formula & symmetry & functional & C13 [GPa] \\
\hline
MgZn3(CO3)4 & R-3 & ML-r2SCAN & 81 \\
MgIrSn & Pnma & ML-r2SCAN & 88 \\
La3Sc4Ge4 & Immm & ML-r2SCAN & 37 \\
Ti3Al2Co & P4/mmm & ML-r2SCAN & 99 \\
MnPd9Sn2 & P4/mmm & ML-r2SCAN & 146 \\
YSc2BiS6 & R-3 & ML-r2SCAN+rVV10 & 50 \\
K2Bi3Sb5Te5Se8 & C2 & ML-r2SCAN+rVV10 & 15 \\
Sr2MgAsP & Cmc21 & ML-r2SCAN+rVV10 and r2SCAN & 29 \\
La3Pd4Si4 & Immm & ML-r2SCAN & 89 \\
YBiIn2Te4 & P2/m & ML-r2SCAN+rVV10 & 27 \\
CuAlTeS & I212121 & ML-r2SCAN+rVV10 and r2SCAN & 54 \\
Na2Cu5Si4RuO17 & P-1 & ML-r2SCAN & 59 \\
Ca2Mn2SiGeO8 & P21/c & ML-r2SCAN+U & 73 \\
LiCo2Rh3 & Pmn21 & ML-r2SCAN & 118 \\
S4InAl & C2/m & ML-r2SCAN & 31 \\
Y3ZrNi3B3Ru6 & R3m & ML-r2SCAN & 132 \\
Ta5C4Sb2 & R-3m & ML-r2SCAN & 81 \\
Zr2CoPdCu2Zn2 & P-4m2 & ML-r2SCAN & 127 \\
Co3Mo & P2/m & ML-r2SCAN & 137 \\
PtIr4Mo5 & P4/mmm & ML-r2SCAN & 199 \\
LaAu2InSi & P4/nmm & ML-r2SCAN & 86 \\
Ga2Pd & C2/m & ML-r2SCAN & 78 \\
Ba5Pd2 & C2/c & ML-r2SCAN & 11 \\
La4Y2Mn15Tl3 & R-3m & ML-r2SCAN & 28 \\